Machine-learning estimates, not calculations

{"formula": "tetragonal TbAsO4(110) covered by tetragonal Mo5Si3(100)", "xc": "estimated r2SCAN+rVV10", "remark": "this method failed a lab check: work of separation", "work per unit area to separate the interface into two free surfaces [J m-2]": 1.38}
{"formula": "orthorhombic CrB(021) covered by tetragonal NbGa3(101)", "xc": "estimated r2SCAN+rVV10", "work per unit area to separate the interface into two free surfaces [J m-2]": 4.5}
{"formula": "I4/mcm TiSb2(101) on I-4 BPO4(100)", "xc": "estimated r2SCAN+rVV10", "remark": "this method failed a lab check: work of separation", "work per unit area to separate the interface into two free surfaces [J m-2]": 0.43}
{"formula": "P63/mmc Co(10-10) on P-6m2 LiPd(10-11)", "xc": "estimated r2SCAN+rVV10", "work per unit area to separate the interface into two free surfaces [J m-2]": 2.74}
{"formula": "cubic V3Si(100) covered by cubic ScSb(100)", "xc": "estimated r2SCAN+rVV10", "work per unit area to separate the interface into two free surfaces [J m-2]": 2.07}
{"formula": "tetragonal Bi2O2Se(101) covered by hexagonal Co(10-10)", "xc": "estimated r2SCAN+rVV10", "remark": "this method failed a lab check: work of separation", "work per unit area to separate the interface into two free surfaces [J m-2]": 1.63}
{"formula": "Fm-3m HfO2(110) on P-3m1 Ba3MgNb2O9(11-20)", "xc": "estimated r2SCAN+rVV10", "work per unit area to separate the interface into two free surfaces [J m-2]": 1.71}
{"formula": "hexagonal V2GaC(0001) covered by hexagonal CoSn(20-21)", "xc": "estimated r2SCAN+rVV10", "work per unit area to separate the interface into two free surfaces [J m-2]": 4.08}
{"formula": "cubic KF(100) covered by tetragonal TaMoN(001)", "xc": "estimated r2SCAN+rVV10", "remark": "this method failed a lab check: work of separation", "work per unit area to separate the interface into two free surfaces [J m-2]": 0.52}
{"formula": "tetragonal BiOCl(001) covered by cubic LaRu2(111)", "xc": "estimated r2SCAN+rVV10", "remark": "this method failed a lab check: work of separation", "work per unit area to separate the interface into two free surfaces [J m-2]": 0.92}
{"formula": "I4/mcm SrS2(001) on F-43m InP(100)", "xc": "estimated r2SCAN+rVV10", "work per unit area to separate the interface into two free surfaces [J m-2]": 2.11}
{"formula": "cubic Ca(100) covered by cubic SrHg(100)", "xc": "estimated r2SCAN+rVV10", "work per unit area to separate the interface into two free surfaces [J m-2]": 1.82}